- Zn2TeSe (space group P4_32_12), 300 K: ML-DFT (r2SCAN) monoisotopic lattice thermal conductivity 9.1 W/m-K
- Y6GaNi2 (space group Immm): ML-DFT (r2SCAN) plasma energy ħω_p 1.57 eV
- TaGaTiOx glass (Ta:Ga:Ti = 43:38:19): ML-r²SCAN with HSE06's shift (remark: a learned potential made the glass; this method failed a lab check) estimated Tauc gap energy E_T 4.48 eV
- ScRhCuAl(111) slab (space group F-43m): ML-DFT (r2SCAN) E_surf 1.65 J m-2
- Cd4TeSe3 (space group P3m1): ML-r²SCAN+rVV10 K_0 49.9 GPa
- CaGeAsP (space group Cc), (10-1) surface: ML-DFT (r2SCAN) NH3 adsorption energy (r2SCAN) -1.13 eV
- Zr2Co3Sn (space group P6_3/mmc): ML-DFT (r2SCAN) estimated energy band gap 0.00 eV
- La2IrGa10 (space group I4/mmm): ML-hybrid DFT (HSE06) estimated energy band gap 0.00 eV